# Properties predicted by machine learning for known or invented materials (not calculations)

| compound | space group | system | theory | remark | result |
|---|---|---|---|---|---|
| LiCdPO4 | Pna21 | - | ML-r2SCAN | - | effective mass of electrons 0.51 m_0 |
| amorphous SiO2/HfO2 with an oxide layer of 75% Lu and 25% In | - | - | ML-r2SCAN | a learned potential made the glass; this method failed a lab check; the HfO2 is largely crystalline | threshold voltage shift ΔV$_{th}$ -0.193 V |
| MnS$_{2}$ | Fd-3m | sulfur monovacancy | ML-r2SCAN with HSE06 band edges | further charges may be stable | E(+/0) - E$_{VBM}$ 0.63 eV |
| PbHfO$_{3}$–NaTaO$_{3}$ heterointerface, pseudomorphic on Sr$_{0.5}$Ca$_{0.5}$TiO$_{3}$(001) | - | - | an ML model of a dielectric-dependent hybrid + SOC | this method failed a lab check | CBO (second layer relative to the first layer) 0.24 eV |
| V$_{7}$Mn$_{8}$SrP$_{7}$C$_{2}$O$_{41}$ | P-1 | - | ML-r2SCAN+U | - | m$_{h}$* 23.5 m_0 |
| MnMgGe$_{2}$O$_{6}$ | C2/c | - | ML-r2SCAN+U and HSE06 | - | static dielectric constant 8.6 |
| Ta2CoIrSn2 | I-42d | Co vacancy | ML-r2SCAN with HSE06 band edges | further charges may be stable | E(0/−) - E$_{VBM}$ 1.29 eV |
| WC(10-10) covered by CuCl(110) | - | - | ML-r2SCAN+rVV10 | this method failed a lab check | work of separation per unit area 1.19 J m⁻² |